Estimates for ideal, clean interfaces

crystal & functional & remark & result \\
\hline
Cmcm VB(001) on Cmcm LaRh(111) & ML-estimated r2SCAN+rVV10 & - & ideal work of separation (W$_{sep}$) 3.26 J m⁻² \\
orthorhombic scandium monosilicide (010)/tetragonal V$_3$B$_2$(201) & ML-estimated r2SCAN+rVV10 & - & ideal work of separation (W$_{sep}$) 3.06 J m⁻² \\
P-3m1 CaCd2Sb2(0001) on R-3m SmSI(0001) & ML-estimated r2SCAN+rVV10 & - & ideal work of separation (W$_{sep}$) 0.42 J m⁻² \\
P21/c MoO2(10-1) on P42/mnm ZnF2(101) & ML-estimated r2SCAN+rVV10 & this method failed a lab check: work of separation & ideal work of separation (W$_{sep}$) 2.26 J m⁻² \\
hexagonal hafnium(0001)/hexagonal molybdenum disulfide (0001) & ML-estimated r2SCAN+rVV10 & this method failed a lab check: work of separation & ideal work of separation (W$_{sep}$) 2.86 J m⁻² \\
cubic argon(100)/orthorhombic copper antimony disulfide (001) & ML-estimated r2SCAN+rVV10 & - & ideal work of separation (W$_{sep}$) 0.14 J m⁻² \\
ruthenium(0001) in contact with FeB-type titanium monoboride (101) & ML-estimated r2SCAN+rVV10 & this method has passed no lab check, and failed one on pairs that react & separation work 4.64 J m⁻² \\
hexagonal YCu$_5$(0001)/silicon carbide (110) [F-43m] & ML-estimated r2SCAN+rVV10 & this method failed a lab check: work of separation & ideal work of separation (W$_{sep}$) 3.29 J m⁻² \\
R-3m Ba3V2O8(0001) on P63/mmc MoSe2(0001) & ML-estimated r2SCAN+rVV10 & - & ideal work of separation (W$_{sep}$) 0.3 J m⁻² \\
titanium dioxide (110) [P4$_2$/mnm]/cubic lithium telluride (110) & ML-estimated r2SCAN+rVV10 & - & ideal work of separation (W$_{sep}$) 0.95 J m⁻² \\
orthorhombic chrome carbide (100)/oP$_{10}$-CrB$_4$(100) & ML-estimated r2SCAN+rVV10 & - & ideal work of separation (W$_{sep}$) 6.44 J m⁻² \\
Fddd TiSi2(111) on P21/c Ag2SiS3(001) & ML-estimated r2SCAN+rVV10 & this method failed a lab check: work of separation & ideal work of separation (W$_{sep}$) 0.72 J m⁻² \\